Machine-learning estimates, not calculations

Compound	Space group	System	Theory	Pair binding energy for Fermi level at the valence band maximum (> 0 is attractive) [eV]
α-quartz SiO2	P3_221, #154	pair made of Si-site Ag and a vacancy on the O sublattice	surrogate HSE06	2.56